Estimated by a model fitted to DFT

The F–Cu complex (F_O–Cu_Al) in alpha-Al2O3 was studied in surrogate HSE06 (remark: shallow levels aren't counted), where its trap level Et − Ev (+/0) equals 1.02 eV. Within ML-HSE06, the Cr–As complex (Cr_i–As_Ga) in β-Ga2O3 (C2/m) (remark: shallow levels aren't counted) is found to have a trap level Et − Ev (4+/2+) of 1.99 eV. Within ML-predicted HSE06, the Fe–Zn complex (Fe_i–Zn_Sn) in romarchite (SnO) (remark: shallow levels aren't counted) is found to have a trap level Et − Ev (+/0) of 0.13 eV. A vacancy of C next to interstitial Cl in C (Fd-3m) was studied in ML-HSE06 (remark: shallow levels aren't counted), where its trap level Et − Ev (+/0) equals 0.92 eV. Within ML-HSE06, Ca on Zr's site next to a vacancy of Zr in monoclinic ZrO2 (P21/c) (remark: shallow levels aren't counted) is found to have a trap level Et − Ev (2-/4-) of 2.21 eV. Within ML-HSE06, Se on O's site next to interstitial H in monoclinic HfO2 (P21/c) (remark: shallow levels aren't counted) is found to have a trap level Et − Ev (3+/+) of 1.64 eV. Within estimated HSE06, S on O's site next to Ti on Sn's site in rutile SnO2 (P42/mnm) (remark: shallow levels aren't counted) is found to have a trap level Et − Ev (4+/2+) of 1.03 eV. Be on Al's site next to Se on N's site in wurtzite AlN (P63mc) was studied in ML-HSE06 (remark: shallow levels aren't counted), where its trap level Et − Ev (2+/0) equals 0.72 eV. K on Y's site next to interstitial H in cubic Y2O3 (Ia-3) was studied in surrogate HSE06 (remark: shallow levels aren't counted), where its trap level Et − Ev (-/3-) equals 4.14 eV. Within ML-predicted HSE06, the O–F complex (O_C–F_C) in 4H-SiC (remark: shallow levels aren't counted) is found to have a trap level Et − Ev (5+/3+) of 0.17 eV. Nb on Si's site next to W on Si's site in HfSiO4 (I41/amd) was studied in surrogate HSE06 (remark: shallow levels aren't counted), where its trap level Et − Ev (3+/2+) equals 3.14 eV. Within ML-estimated HSE06, the Ba–As complex (Ba_Si–As_Si) in diamond cubic Si (Fd-3m) (remark: shallow levels aren't counted) is found to have a trap level Et − Ev (+/0) of 0.59 eV.